| formula | space group | case | theory | remark | result |
|---|---|---|---|---|---|
| orthorhombic perovskite-structured CaSnO3(001) covered by V(110) | - | - | ML-r2SCAN+rVV10 | this method failed a lab check | work of separation 4.20 J/m² |
| amorphous Hf0.8Zr0.2O2 on 4H-SiC | - | - | ML-r2SCAN with hybrid band edges | a learned potential made the glass; this method failed a lab check | conduction band offset (Hf0.8Zr0.2O2 relative to 4H-SiC) 0.76 eV |
| GeS2 | Fdd2, no. 43 | N substitutional on S (N_{S}) | an ML model of the study of a defect (r2SCAN+rVV10, against HSE06's band edges) | further charges may be stable | ΔHf of the defect at EF = E_VBM + Eg/2 in its most favorable growth limit 2.46 eV |
| amorphous Hf90La6Al4 oxide | - | - | ML-r2SCAN | a learned potential made the glass | ε(0) 19.2 |
| Li9MgV17As2O39 | P1 | - | ML-HSE06 | - | ε∞ 4.44 |
| Zr3Al3Te3Pd11Pt3(001) slab | P2_1/m, no. 11 | - | an ML model of the study of adsorption in HSE06+D4 (starting from r2SCAN's structures) | - | N adsorption energy (HSE06+D4) 1.55 eV |
| β-Ga2O3/β-AlGa0.75In0.25O3 heterostructure grown on β-Al0.75In0.5Ga0.75O3(−201) | - | - | an ML model of a dielectric-dependent hybrid with spin–orbit coupling | this method failed a lab check | valence band offset (β-Ga2O3 relative to β-AlIn0.25Ga0.75O3) 0.10 eV |
| V3Sn on GaN(0001) | - | - | ML-r2SCAN with HSE06 band edges | this method failed a lab check | n-type Schottky barrier 0.46 eV |
| GaAs0.3125Sb0.6875/InAs on GaSb(001) | - | - | ML-HSE06 with spin–orbit coupling | this method failed a lab check | valence band offset (GaAs0.3125Sb0.6875 relative to InAs) 0.51 eV |
| Nb2ZrSr3O9(01-12) slab | P-3m1, no. 164 | - | ML-RPBE | - | DFT-RPBE adsorption energy E_ads of O -1.78 eV |
| InTe (2L) | - | - | ML-r2SCAN+rVV10 | this method failed a lab check | work of separation 0.229 J/m² |
| Ir | Fm-3m, no. 225 | neutral single vacancy (V_{Ir}), iridium chemical potential at its upper limit | ML-r2SCAN | - | defect formation energy 1.88 eV |
| GaSb(110)/YNi3 interface | - | - | ML-r2SCAN with HSE06 band edges | this method failed a lab check | n-type Schottky barrier 0.21 eV |
| Ca-ended orthorhombic perovskite-structured CaSnO3(010) covered by Nb(110) | - | - | ML-r2SCAN+rVV10 with HSE06 band edges | - | n-type Schottky barrier -0.04 eV |
| Mo2Y4Ra3Ba3O18 | P2_1/c, no. 14 | - | ML-r2SCAN | - | hole effective mass 4.2 m0 |
| film of trigonal Te(10-10) on cubic CdTe(111)B | - | - | ML-r2SCAN+rVV10 with HSE06 band edges | - | valence band offset (Te relative to CdTe) 0.28 eV |